## W2IrAgInAl (Cm)
ML-r2SCAN meta-GGA results
predicted band gap: 0.0 eV

## GaZnBO4 (I-4)
ML-r2SCAN meta-GGA results
energy of formation: -2.1 eV/atom

## O8H14I2N2 (Cmce)
ML-r2SCAN+rVV10 results
mean electron mass: 1.6 m_e

## melilite-type Be2Nd2GeO7, (1 0 1) face, from the bulk band edges
ML-HSE06 hybrid DFT results
remark: 4f levels left out
ionization energy: 7.3 eV

## In0.6875Ga0.3125As/Al0.0625Ga0.9375As0.3125Sb0.6875 on InP(001)
ML-HSE06 with spin–orbit coupling results
remark: this method failed a lab check
electron barrier from the first layer into the second: 0.7 eV

## non-crystalline Hf26.9Zr5.1Pb2O66
ML-r2SCAN+rVV10 results
remark: a learned potential made the glass
Young's modulus: 139 GPa

## non-crystalline Si22.9In8.7La7.9O39.9N20.6
ML-r2SCAN+rVV10 results
remark: a learned potential made the glass
density: 4.5 g/cm³

## KTaO3/PbHf0.75Ti0.25O3 heterojunction, coherently strained to (001)-oriented KTaO3
an ML model of a dielectric-dependent hybrid with spin–orbit coupling results
remark: this method failed a lab check
hole barrier from the first layer into the second: -1.0 eV

## Ca4SnAs4 (calcium tin arsenide) (P-43n)
ML-r2SCAN meta-GGA results
shear modulus: 24 GPa

## Be2GeS4 (I-42m)
ML-r2SCAN meta-GGA results
bulk modulus: 61 GPa

## non-crystalline cobalt-tungsten-nitrogen (59 at.% Co, 6 at.% W and 35 at.% N)
ML-r2SCAN meta-GGA results
remark: a learned potential made the glass; the modulus is about 15% above a fully relaxed glass's
Young's modulus: 145 GPa

## Cs2BaCr2O8 (R-3m), O vacancy
ML-DD-RSH-CAM results
remark: further charges may be stable
transition level above valence band (+1/0): 4.9 eV

## HoN (100) [Fm-3m] with a PtSb (10-11) [P63/mmc] overlayer
ML-r2SCAN+rVV10 with HSE06 band edges results
remark: this method failed a lab check; 4f levels left out
electron barrier: 0.0 eV

## CdBe2Se3 (cadmium beryllium selenide) (Fdd2), substitutional Fe impurity at the Cd site (Fe_Cd)
ML-HSE06 hybrid DFT results
remark: further charges may be stable
transition level above valence band (0/-1): 2.7 eV

## Sr4BiO13P3 (P21/m)
ML-r2SCAN meta-GGA results
predicted band gap: 4.5 eV

## copper magnesium tin sulfide (P21)
ML-DD-r2SCANH with spin-orbit coupling results
predicted band gap: 1.6 eV

## Si0.5Ge0.5/Si0.625Ge0.375 on Ge(110)
ML-HSE06 with spin–orbit coupling results
remark: this method failed a lab check
hole barrier from the first layer into the second: 0.1 eV

## Mg2Be10Co2Si3 (magnesium beryllium cobalt silicide) (C2/m)
ML-r2SCAN meta-GGA results
shear modulus: 103 GPa

## Rb8H3O (R-3m), (10-14) face
ML-r2SCAN+rVV10 results
work function: 2.0 eV

## platinum, dilute Si dopant
ML-r2SCAN meta-GGA results
heat of solution from its element: -1.4 eV

## Cs7O2I3 (Cmmm)
ML-r2SCAN+rVV10 results
shear modulus: 6 GPa

## CuZn(110) on CaZrO3(001) (orthorhombic perovskite structure)
ML-r2SCAN+rVV10 results
remark: this method failed a lab check
work of separation: 1.0 J/m²

## F impurity in Al at T = 450 K
ML-r2SCAN meta-GGA results
free energy of segregation to grain boundaries: -0.8 eV

## intermetallic ScPd6Al (P4/mmm)
ML-r2SCAN meta-GGA results
plasma frequency: 4.3 eV